Task: estimate the ML-HSE06 result for the H(i) defect in Mg4C7 in P2_1/c, no. 14 (remark: further charges may be stable).
Answer: trap level Et − Ev (1+/0) 1.37 eV

Q: What does ML-r2SCAN+U give for Hf4Mn2Ge3O15 in C2/m, no. 12?
A: The hole effective mass is 6.6 m_e.

Q: What does ML-RPBE give for the MnN2(101) surface in Pnnm, no. 58?
A: The oxygen adsorption energy calculated with the RPBE functional is 1.26 eV.

Q: What does ML-HSE06 give for amorphous Ta0.44Si0.28Y0.18Al0.1O1.24N0.56 (remark: a learned potential made the glass)?
A: The predicted energy gap including band tails is 3.62 eV.